Predictions of a model fitted to DFT for possibly hypothetical materials (not simulated directly):

| Compound | Space group | Case | Theory | Remark | Result |
|---|---|---|---|---|---|
| tetragonal Ca₅OSe₄ | I-4m2 | In incorporated on the Ca sublattice | ML-r²SCAN with HSE06 band edges | further charges may be stable | transition level above valence band (+1/0) 2.20 eV |
| tetragonal PbGeO₄ | I4₁/a | - | ML-r2SCAN | - | mean electron effective mass 0.178 electron masses |
| rhombohedral K₄Y₃ThS₈ | R-3m | - | ML-r²SCAN+rVV10 | - | estimated band gap 0.00 eV |
| a-W₇₂Mg₂₈ | - | - | ML-r2SCAN | a learned potential made the glass | formation energy 0.50 eV/atom |
| Pm-3m MgAu(110) on P63mc CaO(11-20) | - | - | ML-r²SCAN+rVV10 | this method failed a lab check | work of separation 1.06 J/m² |
| rhombohedral PtAg₃ | R-3m | - | ML-r2SCAN | - | shear modulus 42.9 GPa |
| orthorhombic NaMn₂FeO₄ | Pmn2₁ | - | ML-r²SCAN+U | - | bulk modulus 100 GPa |
| cubic Ir₂Mo₃O₁₂ | P2₁3 | - | ML-r²SCAN+U+rVV10 | - | bulk modulus 63 GPa |